Estimated by a model fitted to DFT

Within ML-HSE, the Zn(Mg)-F(O) associate in magnesium monoxide (remark: shallow levels aren't counted) is found to have a transition level below conduction band (0/-1) of 0.12 eV. Within estimated HSE, the Va(O)-Sn(Zn) associate in indium gallium zinc oxide (space group P2/m, No. 10) (ordered alloy) (remark: shallow levels aren't counted) is found to have a transition level below conduction band (+4/+2) of 1.87 eV. Within surrogate HSE, the Y(Ga)-P(N) associate in gallium mononitride (remark: shallow levels aren't counted) is found to have a transition level below conduction band (+1/0) of 2.78 eV. Within estimated HSE, F on C's site next to interstitial C in 4H-SiC (space group P63mc) (remark: shallow levels aren't counted) is found to have a transition level below conduction band (+1/0) of 0.95 eV. The Va(F)-Cl(F) associate in α-calcium difluoride was studied in surrogate HSE (remark: shallow levels aren't counted), where its transition level below conduction band (+2/+1) equals 8.12 eV. Within ML-HSE, the Cr(i)-Zr(Hf) associate in monoclinic hafnium(IV) oxide (remark: shallow levels aren't counted) is found to have a transition level below conduction band (0/-1) of 0.86 eV.